# Machine-learning estimates (not simulated directly)

formula	space group	theory	electron work function [eV]
HfNi (1 0 0)	Pm-3m	ML-r2SCAN meta-GGA	4.40